Values estimated by a neural network for possibly hypothetical materials (not simulated directly):

crystal; symmetry; theory; remark; result
FrCrCo3F12; C2/m; ML-r2SCAN+U and HSE06; -; low-frequency dielectric constant 7.2
Al₂O(SeO₄)₂; #12; ML-r2SCAN+U and HSE06; -; low-frequency dielectric constant 6.7
SrCl₄ (001); #2; ML-r2SCAN+D4; -; valence band maximum below the vacuum level 7.65 eV
6H SiC(0001)A with a Fm3̄m CeO₂(111) overlayer, fit 2; -; ML-r2SCAN+rVV10 with HSE06 band edges; -; ΔE_v (CeO₂ relative to SiC) -1.38 eV
Si₀.₃₇₅Ge₀.₆₂₅/Si₀.₉₆₈₇₅Sn₀.₀₃₁₂₅ interface grown on GaAs₀.₆₂₅Sb₀.₃₇₅(110); -; ML-HSE06 with spin–orbit coupling; this method failed a lab check; ΔE_c (Si₀.₉₆₈₇₅Sn₀.₀₃₁₂₅ relative to Si₀.₃₇₅Ge₀.₆₂₅) -0.15 eV
Ag₂GeS₂ (111̄); #7; ML-r2SCAN+rVV10; -; surface energy 0.47 J/m2
amorphous SnO₂–GeO₂–WO₃–In₂O₃ (41.9 mol% SnO₂, 29 mol% GeO₂, 21.5 mol% WO₃, 7.5 mol% In₂O₃); -; ML-r2SCAN+rVV10; a learned potential made the glass; Young's modulus of elasticity 80 GPa
Cs3CdCl5; I4/mcm; ML-r2SCAN+rVV10; -; m_e* 0.56 m_0